Zr (P63/mmc), dilute Gd solute; ML-DFT (r2SCAN); solution energy relative to the elemental solute 0.45 eV
BaHf0.5Ge0.5O3/Ba0.5Pb0.5Sn0.5Ti0.5O3 heterojunction, coherently strained to (001)-oriented Ba0.5Sr0.5Zr0.75Hf0.25O3; an ML model of a dielectric-dependent hybrid + spin-orbit coupling (remark: this method failed a lab check); CBM of Ba0.5Pb0.5Sn0.5Ti0.5O3 relative to BaHf0.5Ge0.5O3 -1.61 eV
SrIrGaSn (R3m); ML-DFT (r2SCAN); estimated band gap Eg 0.00 eV
fcc elemental gallium, Sb at infinite dilution; ML-DFT (r2SCAN); solution energy relative to the elemental solute 0.86 eV